Estimated by a model fitted to DFT

We ran ML-predicted r2SCAN+rVV10 on NbGa$_{3}$(001)/SrRuO$_{3}$(100) and found that its work of separation is 2.5 J/m². We ran ML-predicted r2SCAN+rVV10 on Pm-3n Cr3Si(111) on P-3m1 SiTe2(0001) and found that its work of separation is 3.3 J/m². When MnIr(110)/MgAu(100) is calculated with ML-predicted r2SCAN+rVV10, the work of separation is 3 J/m². When Fddd TiSi2(111) on Pm-3n Mo3Ge(100) is calculated with ML-predicted r2SCAN+rVV10, the work of separation is 4.2 J/m². When Cd(0001)/Tb(0001) is calculated with ML-predicted r2SCAN+rVV10, the work of separation is 2 J/m². We ran ML-predicted r2SCAN+rVV10 on Fm-3m Ca(100) on P63/mmc MoSe2(0001) (remark: this method failed a lab check: work of separation) and found that its work of separation is 1.1 J/m². We ran ML-predicted r2SCAN+rVV10 on TiSe$_{2}$(0001)/LaRu$_{2}$(111) and found that its work of separation is 1.9 J/m². We ran ML-predicted r2SCAN+rVV10 on Cu$_{2}$GeTe$_{3}$(101)/cubic ZnS(111)A (remark: this method failed a lab check: work of separation) and found that its work of separation is 0.7 J/m².